These calculated values have been blurred a little, so none is exact

Crystal; Space group; System; Theory; Remark; Result
diamond cubic Si; -; 1NN complex of substitutional N on the Si site with the O_i defect; approximate HSE06; -; neutral-state association energy 0.44 eV
monoclinic HfO2; P21/c; N at a site normally held by O paired with the La_Hf substitutional defect at nearest-neighbour distance; approximate HSE06; -; binding energy (positive if they attract) (La_Hf(-1) + N_O(-1) → La_Hf–N_O(-2)) -0.39 eV
HfZrO4; Pc; single W atom replacing Hf paired with one Al atom in place of a host Zr atom at nearest-neighbour distance, an ordered alloy; approximate HSE06; -; pair binding energy at total charge -1 0.53 eV
zinc-blende GaAs; -; Si replacing a Ga atom beside a B_Ga substitution; approximate HSE06; -; charge-neutral pair binding energy 0.28 eV
wurtzite GaN; -; Li on Ga's site next to Li on Ga's site; approximate HSE06; Li_Ga–Li_Ga(-4) may not be converged; pair binding energy (Li_Ga(-2) + Li_Ga(-2) → Li_Ga–Li_Ga(-4)) -1.91 eV
alpha-Al2O3; -; complex of a Ge atom occupying an Al site and a vacancy on the Al site; approximate HSE06; "Ge_Al–v_Al can rearrange into a lower defect; v_Al can rearrange into a lower defect"; binding energy associated with Ge_Al(+1) + v_Al(-3) → Ge_Al–v_Al(-2) 1.8 eV
4H-SiC; -; Si vacancy beside Sc replacing a Si atom; approximate HSE06; "Sc_Si–v_Si(-4) may not be converged; Sc_Si–v_Si can rearrange into a lower defect; v_Si(-4) may not be converged; v_Si can rearrange into a lower defect"; equilibrium binding energy at the conduction band's bottom -0.8 eV